Values estimated by a neural network for real and hypothetical materials (not calculations).

ML-DFT-r2SCAN run on cubic RhIn4 in Im-3m finished: small-sphere absorption in water over the 700–1350 nm range = 5.60 μm²/μm³
ML-DFT-r2SCAN run on rhombohedral Fe16Co8Si9Bi10Ru6 in R3m finished: E = 130 GPa